ML-r2SCAN+rVV10 gives La4SnAsTe2 [P2/m] a G of 33.4 GPa.